Surrogate-model predictions for materials that may not exist.

Q: What does ML-r2SCAN meta-GGA give for Sr5Sc2Ti2Si9 [C2/m, no. 12]?
A: The cohesive energy is 4.37 eV per atom.

Task: estimate the ML-r²SCAN+rVV10 result for In(SO3)Cl [Pbca, no. 61].
Answer: cohesive energy 3.98 eV per atom

Task: estimate the ML-r2SCAN meta-GGA result for Tb5Sc6Si2Ge5 [C2/m, no. 12].
Answer: cohesive energy 4.98 eV per atom

Task: estimate the ML-r²SCAN+rVV10 result for Mg3In3Ag3Bi4Te15 [P-1, no. 2].
Answer: cohesive energy 2.92 eV per atom

Q: What does ML-r2SCAN meta-GGA give for ordered YPbGe0.5Si0.5 [P4mm, no. 99]?
A: The cohesive energy is 4.23 eV per atom.

Q: What does ML-r2SCAN meta-GGA give for CrIn2GaCo6 [R3, no. 146]?
A: The cohesive energy is 3.80 eV per atom.

Task: estimate the ML-r2SCAN meta-GGA result for Zr2N2O [P6_3/mmc, no. 194].
Answer: cohesive energy 7.11 eV per atom

Task: estimate the ML-r2SCAN meta-GGA result for Cu3In2 [P-3m1, no. 164].
Answer: cohesive energy 3.30 eV per atom